Rough figures, taken from calculations and perturbed at random

{"compound": "cubic Sc2O3", "system": "N–Si defect pair (N_O–Si_Sc)", "method": "approximate HSE", "pair binding energy (N_O^0 + Si_Sc^1+ → (N_O–Si_Sc)^1+, positive means attraction) [eV]": 0.53}
{"compound": "Rh", "system": "V_Rh-mediated Mn_Rh diffusion", "method": "approximate r²SCAN", "migration barrier for 3D diffusion [eV]": 1.87}
{"compound": "CdTe", "space_group": "F-43m", "system": "Zr migration by the interstitial mechanism, zinc-blende, charge +4", "method": "approximate HSE", "migration barrier for 3D diffusion [eV]": 2.01}
{"compound": "monoclinic ZrO2", "system": "Cl–O defect pair (Cl_O–O_i)", "method": "approximate HSE", "remark": "Cl_O–O_i(+5) has rearranged away from the named sites; the host may rearrange around Cl_O–O_i(+5); Cl_O–O_i(+5) may not be converged; Cl_O–O_i(+3) has rearranged away from the named sites", "(5+/3+) level relative to the valence band maximum [eV]": 0.1}
{"compound": "beta-Ga2O3", "system": "Ca–Ga defect pair (Ca_Ga–Ga_i)", "method": "approximate HSE", "pair binding energy (Fermi energy at the conduction band edge, positive means attraction) [eV]": 0.58}
{"compound": "monoclinic HfO2", "space_group": "No. 14", "system": "Sr–Li defect pair (Sr_Hf–Li_i)", "method": "approximate HSE", "pair binding energy (Fermi energy at mid-gap, positive means attraction) [eV]": 0.71}
{"compound": "Ag", "system": "V_Ag-mediated Ga_Ag diffusion", "method": "approximate r²SCAN", "migration barrier for 3D diffusion [eV]": 0.35}
{"compound": "TaN", "space_group": "No. 187", "system": "V_Ta-mediated Cr_Ta diffusion, WC-type", "method": "approximate r²SCAN", "energy barrier for migration within the (0 0 1) plane [eV]": 3.55}
{"compound": "CaF2", "space_group": "No. 225", "system": "vacancy–H defect pair (V_F–H_i)", "method": "approximate HSE", "pair binding energy (Fermi energy at mid-gap, positive means attraction) [eV]": -0.35}
{"compound": "InGaZnO4", "space_group": "No. 10", "system": "W–vacancy defect pair (W_In–V_Zn), ordered alloy structure", "method": "approximate HSE", "(2+/1+) level relative to the valence band maximum [eV]": 0.14}
{"compound": "alpha-quartz GeO2", "space_group": "No. 152", "system": "Al–Si defect pair (Al_Ge–Si_Ge)", "method": "approximate HSE", "pair binding energy (neutral pair from neutral constituents, positive means attraction) [eV]": 0.18}
{"compound": "A-type La2O3", "system": "F–vacancy defect pair (F_O–V_O)", "method": "approximate HSE", "(1+/1-) level relative to the valence band maximum [eV]": 5.14}
{"compound": "ZrN", "space_group": "No. 225", "system": "B diffusing interstitially, rock-salt", "method": "approximate r²SCAN", "migration barrier for 3D diffusion [eV]": 2.68}
{"compound": "TaC", "space_group": "No. 225", "system": "V_Ta-mediated W_Ta diffusion, rock-salt", "method": "approximate r²SCAN", "migration barrier for 3D diffusion [eV]": 4.99}
{"compound": "wurtzite AlN", "space_group": "P63mc", "system": "interstitial H next to interstitial N", "method": "approximate HSE", "(2+/1+) level relative to the valence band maximum [eV]": 0.28}
{"compound": "InP", "system": "Ga diffusing interstitially, triply positive", "method": "approximate r²SCAN", "migration barrier for 3D diffusion [eV]": 1.34}
{"compound": "α-Al2O3", "system": "Ti–Zr defect pair (Ti_Al–Zr_Al)", "method": "approximate HSE", "pair binding energy (Fermi energy at the conduction band edge, positive means attraction) [eV]": 0.65}
{"compound": "bixbyite Y2O3", "system": "Al–O defect pair (Al_Y–O_i)", "method": "approximate HSE", "pair binding energy (neutral pair from neutral constituents, positive means attraction) [eV]": 0.71}
{"compound": "LaAlO3", "space_group": "No. 167", "system": "As diffusing interstitially, rhombohedral, triply positive", "method": "approximate HSE", "remark": "At the highest saddle the closed shell isn't the lowest electronic state", "migration barrier for 3D diffusion [eV]": 0.88}
{"compound": "2H-WS2", "space_group": "No. 194", "system": "Cl–vacancy defect pair (Cl_S–V_S)", "method": "approximate HSE", "pair binding energy (neutral pair from neutral constituents, positive means attraction) [eV]": 0.75}
{"compound": "4H-SiC", "system": "vanadium-on-Si substitution paired with interstitial C", "method": "approximate HSE", "pair binding energy (vanadium_Si^1+ + C_i^1+ → (vanadium_Si–C_i)^2+, positive means attraction) [eV]": 1.79}
{"compound": "GaAs", "system": "As–In defect pair (As_Ga–In_Ga)", "method": "approximate HSE", "pair binding energy (Fermi energy at the valence band edge, positive means attraction) [eV]": 0.05}
{"compound": "GaP", "system": "Zn diffusing interstitially, net charge 0", "method": "approximate r²SCAN", "migration barrier for 3D diffusion [eV]": 0.89}
{"compound": "α-quartz SiO2", "space_group": "P3221", "system": "Al on Si's site next to interstitial H", "method": "approximate HSE", "remark": "Al_Si–H_i(-2) is lower with its parts further apart", "pair binding energy (Al_Si^1- + H_i^1- → (Al_Si–H_i)^2-, positive means attraction) [eV]": -0.85}